Estimated by a model fitted to DFT

Crystal  Method  Remark  Result
cubic TiRu(100) on tetragonal MgH2(100)  surrogate r2SCAN+rVV10  this method failed a lab check: work of separation  ideal work of separation (W_sep) 2.79 J/m²
P63/mcm Y5Ge3(10-10) on P63/mmc TaS2(0001)  surrogate r2SCAN+rVV10  -  ideal work of separation (W_sep) 2.7 J/m²
tetragonal TiAl(001) on cubic YZn(110)  surrogate r2SCAN+rVV10  -  ideal work of separation (W_sep) 3.04 J/m²
Fm-3m Ag(111) on Fd-3m Gd2Sn2O7(110)  surrogate r2SCAN+rVV10  this method failed a lab check: work of separation  ideal work of separation (W_sep) 0.72 J/m²
Fm-3m Ag(110) on Pnma YCuS2(101)  surrogate r2SCAN+rVV10  this method failed a lab check: work of separation  ideal work of separation (W_sep) 1.04 J/m²
P63/mcm Y5Si3(0001) on I4/mcm TlInTe2(100)  surrogate r2SCAN+rVV10  this method failed a lab check: work of separation  ideal work of separation (W_sep) 1.81 J/m²
trigonal Ta2N(10-10) on orthorhombic FeB(001)  surrogate r2SCAN+rVV10  -  ideal work of separation (W_sep) 3.93 J/m²
hexagonal CuS(0001) on tetragonal Mn3Ga(001)  surrogate r2SCAN+rVV10  -  ideal work of separation (W_sep) 3.24 J/m²
Bi(0001) in contact with β-silicon nitride-structured Si3N4(0001)  surrogate r2SCAN+rVV10  this method failed its lab check  separation work 0.49 J/m²
hexagonal PdTe(10-10) on cubic Ge(100)  surrogate r2SCAN+rVV10  this method failed a lab check: work of separation  ideal work of separation (W_sep) 1.17 J/m²
orthorhombic V2B3(111) on rhombohedral Bi3Se4(0001)  surrogate r2SCAN+rVV10  -  ideal work of separation (W_sep) 1.53 J/m²
tetragonal Sn(110) on tetragonal Ba2SnO4(001)  surrogate r2SCAN+rVV10  this method failed a lab check: work of separation  ideal work of separation (W_sep) 0.66 J/m²
cubic YPt2(111) on cubic Pd3Sn(111)  surrogate r2SCAN+rVV10  -  ideal work of separation (W_sep) 3.31 J/m²
Pnma Pt2Ge3(001) on Fm-3m Co(111)  surrogate r2SCAN+rVV10  -  ideal work of separation (W_sep) 2.98 J/m²
cubic Ag(110) on cubic Ni3Si(110)  surrogate r2SCAN+rVV10  -  ideal work of separation (W_sep) 3.2 J/m²
Re(0001) in contact with Ta2C(0001)  surrogate r2SCAN+rVV10  this method has passed no lab check, and failed one on pairs that react  separation work 5.77 J/m²
cubic ScRh3(111) on hexagonal V2AlC(0001)  surrogate r2SCAN+rVV10  -  ideal work of separation (W_sep) 5.7 J/m²
cubic Nb3Al2C(100) on rhombohedral BaSnF6(10-10)  surrogate r2SCAN+rVV10  this method failed a lab check: work of separation  ideal work of separation (W_sep) 1.87 J/m²
Fm-3m Pt(100) on P-62m CaP(10-10)  surrogate r2SCAN+rVV10  this method failed a lab check: work of separation  ideal work of separation (W_sep) 3.38 J/m²
hexagonal Tb(10-11) on rhombohedral RbDyO2(10-14)  surrogate r2SCAN+rVV10  this method failed a lab check: work of separation  ideal work of separation (W_sep) 1.26 J/m²
cubic ZrIr3(100) on orthorhombic YSi(001)  surrogate r2SCAN+rVV10  -  ideal work of separation (W_sep) 4.65 J/m²
P42/n Zr3Si(100) on Fd-3m YRh2(100)  surrogate r2SCAN+rVV10  -  ideal work of separation (W_sep) 4.07 J/m²
cubic NbN(100) on orthorhombic TaNi3(010)  surrogate r2SCAN+rVV10  -  ideal work of separation (W_sep) 4.2 J/m²
monoclinic Pt3Si(110) on tetragonal Nb3B2(100)  surrogate r2SCAN+rVV10  -  ideal work of separation (W_sep) 4.41 J/m²